Predictions of a model fitted to DFT for real and hypothetical materials (not first-principles results):

We ran ML-r2SCAN on LuSHSe (P2_1/m, no. 11) and found that its mh* is 0.69 m0. When TiCaSeO6 (P-31c, no. 163) is calculated with ML-r2SCAN, the mh* is 6.3 m0. We ran ML-r2SCAN+rVV10 on Cs3HBr2 (P-3m1) and found that its mh* is 9.5 m0. When Y7LaCa20O32 (C2/m, no. 12) is calculated with ML-r2SCAN, the mh* is 3.4 m0. We ran ML-r2SCAN+rVV10 on Cs6AuCl5 (C2/m) and found that its mh* is 10.0 m0. When Al3CuPN5 (I-42m, no. 121) is calculated with ML-r2SCAN+rVV10, the mh* is 2.52 m0. When C13H13BrO3Se (P-1, no. 2) is calculated with ML-r2SCAN+rVV10, the mh* is 7.4 m0. We ran ML-r2SCAN on Zn4Na2GeTe10 (Cmm2, no. 35) and found that its mh* is 0.88 m0. We ran ML-r2SCAN+U on Sr12La10TaMnO35 (P1) and found that its mh* is 14.7 m0. We ran ML-r2SCAN+U on IrCoF6 (R-3, no. 148) and found that its mh* is 9.3 m0. We ran ML-r2SCAN on Sc2PdPuO6 (C2/m) and found that its mh* is 4.2 m0. When CrLi4O4 (Cmcm, no. 63) is calculated with ML-r2SCAN+U, the mh* is 6.4 m0. When LuPS4 (P2_1/c, no. 14) is calculated with ML-r2SCAN+rVV10, the mh* is 1.75 m0. When Na5K5Ge2P6 (Pm, no. 6) is calculated with ML-r2SCAN+rVV10, the mh* is 1.70 m0. We ran ML-r2SCAN+rVV10 on ThSeS (Pnma, no. 62) and found that its mh* is 0.57 m0. We ran ML-r2SCAN+rVV10 on Ba2SiP4 (Cc, no. 9) and found that its mh* is 1.51 m0. We ran ML-r2SCAN+rVV10 on ZrK2Te2S (C2/m, no. 12) and found that its mh* is 0.68 m0. We ran ML-r2SCAN+rVV10 on C2H2Cl2Cu2O3 (Pnna) and found that its mh* is 8.7 m0. When TaLaSr2O6 (P2_1/c, no. 14) is calculated with ML-r2SCAN, the mh* is 5.0 m0. When Y4Gd4SeS3O8 (Imm2, no. 44) is calculated with ML-r2SCAN, the mh* is 0.99 m0. We ran ML-r2SCAN+rVV10 on BeAl2SiAs4 (I-42m) and found that its mh* is 0.44 m0. We ran ML-r2SCAN+rVV10 on LiClO4 (Cmcm) and found that its mh* is 3.6 m0. We ran ML-r2SCAN+U on CrInF6 (C2/m, no. 12) and found that its mh* is 12.1 m0. We ran ML-r2SCAN+rVV10 on BiZnRb2H (P2_1/m, no. 11) and found that its mh* is 0.78 m0. When RbLuS2O8 (P2/c, no. 13) is calculated with ML-r2SCAN, the mh* is 10.0 m0. We ran ML-r2SCAN on NdLuF6 (Pmc21) and found that its mh* is 7.9 m0. We ran ML-r2SCAN+rVV10 on InOCl (Pmmn, no. 59) and found that its mh* is 1.84 m0. When Ag2MgBe3Al2Te8 (P1) is calculated with ML-r2SCAN+rVV10, the mh* is 0.66 m0. When SnHgFr2Br6 (R-3, no. 148) is calculated with ML-r2SCAN+rVV10, the mh* is 0.40 m0. When Sn2MnI6 (C2/m, no. 12) is calculated with ML-r2SCAN, the mh* is 1.13 m0. When RbPb2F5 (Immm) is calculated with ML-r2SCAN, the mh* is 3.07 m0.